| crystal | space group | case | theory | remark | acceptor level (0/−) above E_v [eV] |
|---|---|---|---|---|---|
| ordered In0.5Ga0.5As | P-4m2 | Mg on the Ga site (Mg_Ga) | ML-r²SCAN+rVV10 with HSE06 band edges | further charges may be stable | 0.01 |